# A fitted model's guesses (not calculations)

ML-r2SCAN+rVV10 with HSE06 band edges predicts that Te vacancy in Cd2HgTe2Se in C2 (in the growth that favours it most) (remark: further charges may be stable) has a formation energy with Fermi level at valence band top (charge +2) of 0.56 eV. ML-r2SCAN with HSE06 band edges predicts that a vacancy on the dysprosium sublattice in Dy2O3 in C2/m (in the growth environment that most promotes this defect) (remark: further charges may be stable) has a formation energy with Fermi level at valence band top (charge +2) of 3.87 eV. ML-r2SCAN+rVV10 with HSE06 band edges gives Cd on Cu's site in CuCdS2 in P-4m2 (in the growth that favours it most) (remark: further charges may be stable) a formation energy with Fermi level at valence band top (charge +2) of 0.03 eV. ML-r2SCAN with HSE06 band edges gives a vacancy on the oxygen sublattice in SrCO3 in R-3c (in the growth environment that most promotes this defect) (remark: further charges may be stable) a formation energy with Fermi level at valence band top (charge +2) of -2.67 eV. ML-r2SCAN with HSE06 band edges predicts that a tellurium self-interstitial in ordered CdTe0.5S0.5 in Cm (in the growth environment that most promotes this defect) (remark: further charges may be stable) has a formation energy with Fermi level at valence band top (charge +2) of 1.28 eV. ML-r2SCAN with HSE06 band edges predicts that an arsenic self-interstitial in BeTb3Cs2As5O14 in C2/m (in the growth environment that most promotes this defect) (remark: further charges may be stable) has a formation energy with Fermi level at valence band top (charge +2) of 0.05 eV. ML-r2SCAN with HSE06 band edges gives interstitial Y in Y3Au3As4 in I-43d (in the growth that favours it most) (remark: further charges may be stable) a formation energy with Fermi level at valence band top (charge +2) of 4.04 eV. ML-r2SCAN with HSE06 band edges predicts that a vacancy on the indium sublattice in In2Sc4O9 in P-3c1 (in the growth environment that most promotes this defect) (remark: further charges may be stable) has a formation energy with Fermi level at valence band top (charge +2) of 3.39 eV. ML-r2SCAN+rVV10 with HSE06 band edges predicts that hafnium on the zirconium site in ordered Hf0.75Zr0.25S2 in R-3m (in the growth environment that most promotes this defect) (remark: further charges may be stable) has a formation energy with Fermi level at valence band top (charge +2) of 0.71 eV. ML-r2SCAN with HSE06 band edges gives a vacancy on the oxygen sublattice in Ni13Ga2V6Sr3O34 in P-1 (in the growth environment that most promotes this defect) (remark: further charges may be stable) a formation energy with Fermi level at valence band top (charge +2) of -2.18 eV. ML-r2SCAN+rVV10 with HSE06 band edges predicts that antimony on the copper site in InCuCo2Hf3Sb2 in P3m1 (in the growth environment that most promotes this defect) (remark: further charges may be stable) has a formation energy with Fermi level at valence band top (charge +2) of 0.70 eV. ML-r2SCAN+rVV10 with HSE06 band edges predicts that a vacancy on the beryllium sublattice in Be2Pr2GeO7 in P-421m (in the growth environment that most promotes this defect) (remark: further charges may be stable) has a formation energy with Fermi level at valence band top (charge +2) of 1.95 eV. ML-r2SCAN+rVV10 with HSE06 band edges gives a vacancy on the indium sublattice in InLiK2P2 in Cmce (in the growth environment that most promotes this defect) (remark: further charges may be stable) a formation energy with Fermi level at valence band top (charge +2) of 1.10 eV. ML-r2SCAN with HSE06 band edges gives carbon replacing oxygen in TiBaO3 in R3m (in the growth environment that most promotes this defect) (remark: further charges may be stable) a formation energy with Fermi level at valence band top (charge +2) of -0.97 eV. ML-r2SCAN with HSE06 band edges gives Mn on Mg's site in CaMg3SiN4 in I41/a (in the growth that favours it most) (remark: further charges may be stable) a formation energy with Fermi level at valence band top (charge +2) of -2.32 eV. ML-r2SCAN with HSE06 band edges predicts that nitrogen replacing oxygen in sillenite-type TiBi12O20 (in the growth environment that most promotes this defect) (remark: further charges may be stable) has a formation energy with Fermi level at valence band top (charge +2) of 0.88 eV.